Calculated results with some random noise added

Within approximate HSE06, a nearest-neighbor pair of a missing Si atom and As at a Si site in Si-I is found to have a transition level above valence band (+1/0) of -0.18 eV. A missing oxygen atom beside arsenic at a silicon site in alpha-quartz SiO2 (P3221) was studied in approximate HSE06, where its ε(0/-1) − E_V equals 5.64 eV. A single Al atom replacing Hf and Nb on the Hf sublattice on neighbouring sites in monoclinic HfO2 was studied in approximate HSE06, where its position of the 0/-1 level above the VBM equals 4.1 eV. The H_i defect directly beside one La atom in place of a host Zr atom in Hf0.5Zr0.5O2 in hafnia's polar orthorhombic form, with Hf and Zr in alternate (001) planes was studied in approximate HSE06, where its 0/-2 level, VBM-referenced equals 4.53 eV.